Estimates, from a fitted model

Table. ML-estimated Hill shear modulus [GPa].
CuYbMnLuO6 is 76
Ba0.42Ni4Sb9.28Sn2.72 is 41.6
KCu (space group P-43n) is 5.1
IrNiCr is 129
RuIn is 73
Re0.94W0.06 is 172
Re0.5Mo0.5B2 (space group P63/mmc) is 233
Al1.5Mn1.5Au11 is 28.0
LaPF8 is 15.5
AlFe1.6Nb0.4B2 is 128
ReTaS2O8 is 34.1
Dy3Sb2S7 is 28.0
Ga2Si2O7 is 72
PCl5 is 4.45
SnH2Br4 is 6.2
Sr0.3Mg0.7O (space group Fm-3m) is 85